These calculated values have been blurred a little, so none is exact.

For Mg migration by the vacancy mechanism in YOF (R-3m, rhombohedral, on Y's site, paired with a vacancy of Y, charge -4) (remark: 1 of the search's elastic bands or relaxations gave no result, which could hide a lower path; The guest and the vacancy have formal charges of one sign, so they may repel, and be kept together only by the definition), the three-dimensional diffusion barrier (upper limit) expected from approximate r2SCAN meta-GGA is about 3.61 eV.
The approximate r2SCAN meta-GGA functional places the lowest calculated energy vs. the NN pair (charge -2, separation 3.84 Å) for C_O–Sn_Hf in monoclinic hafnium oxide at 1.09 eV.
Approximate r2SCAN meta-GGA predicts the intergranular segregation free energy for Y-doped Ni at 550 K to be about -1.73 eV.
In the approximate HSE06 hybrid DFT description of vacancy-assisted diffusion of substitutional Ta on Ge sites in rutile germanium dioxide (3- charge state), the highest transition state energy for dopant hopping is 4.04 eV.
Going by approximate r2SCAN meta-GGA, the intergranular segregation free energy for Si-doped Ir at 550 K should be about -0.80 eV.
Approximate r²SCAN+rVV10 with HSE06 band edges puts the CBM of the film relative to the substrate for trigonal HfS2(0001) covered by rhombohedral Sb2Te3(0001) at about 0.12 eV.
The energy at the Ga site in bulk GaAs relative to the main interface site obtained with approximate r2SCAN meta-GGA for Ge incorporated on Al or Ga sites at the Al0.25Ga0.75As/GaAs(001) heterojunction interface (1.56×10¹⁴ per cm²) is about 0.00 eV.
For a PdS2/CdI2 heterobilayer (remark: this method failed a lab check: barrier for holes), the approximate r²SCAN+rVV10 with HSE06 band edges VBM of the bottom layer relative to the top layer is about -0.59 eV.
Approximate r2SCAN meta-GGA | interstitial Si diffusion in θ-alumina (4+ charge state) (remark: In r2SCAN a form with the displaced host atom further from the guest, or the host further rearranged, lies up to 0.2 eV below the lowest compact form) | activation barrier for migration along the (1 0 0) plane (upper bound) | about 2.31 eV
